Machine-learning estimates, not calculations

Calculations on Ca on B's site next to Sn on B's site in zinc-blende BN with surrogate HSE06 yield a binding energy with the Fermi level at the conduction band's bottom of 0.17 eV.

Calculations on a nearest-neighbor pair of titanium at an aluminum site and tin in place of one aluminum atom in alpha-Al2O3 [R-3c] with surrogate HSE06 yield a pair binding energy (Sn_Al(-1) + Ti_Al(-1) → Sn_Al–Ti_Al(-2)) of -0.02 eV.

Calculations on a nearest-neighbor pair of a Co_i interstitial and a Sc_Si substitution in 4H-SiC with ML-HSE06 yield a binding energy (positive if they attract) (Fermi level at the conduction band's bottom) of 0.49 eV.

Calculations on a nearest-neighbor pair of a K atom at an interstitial site and a vacancy on the Si site in alpha-quartz SiO2 with estimated HSE06 yield a fixed-charge binding energy for v_Si(-2) + K_i(+1) → v_Si–K_i(-1) of 4.57 eV.